# Properties predicted by machine learning for known or invented materials (not simulated directly)

| Crystal | Space group | Case | Functional | Remark | Result |
|---|---|---|---|---|---|
| monoclinic Cu₂HgSiTe₂S₂ | C2, monoclinic | Hg-site Li (Li_Hg) | ML-r2SCAN with HSE06 band edges | further charges may be stable | acceptor ionization energy (−/0) 0.0 eV |
| gallium antimonide (001)/titanium aluminide interface | - | - | ML-DFT-r2SCAN | - | specific interface energy γ_i 0.7 J/m2 |
| orthorhombic ZrPd₄Sn | Cmmm, orthorhombic | - | ML-DFT-r2SCAN | - | plasma frequency ω_p 4.5 eV |
| triclinic CoBi₂Mo₅O₁₁ | P1̄, triclinic | - | ML-r2SCAN+U | - | bulk modulus 106 GPa |